Machine-learning estimates, not calculations

orthorhombic Ni3B(010)/rhombohedral Ti2O3(0001) stack
functional: estimated r2SCAN+rVV10
W_sep: 3.47 J/m²